# ML estimates for possibly hypothetical materials (not first-principles results)

amorphous Te63Al24B13 oxide; ML-r²SCAN with HSE06's shift (remark: a learned potential made the glass; this method failed a lab check); estimated Tauc gap: 3.79 eV
amorphous 78SiO2-14BaO-8MgO (mol%); ML-r²SCAN with HSE06's shift (remark: a learned potential made the glass; this method failed a lab check); estimated Tauc gap: 6.53 eV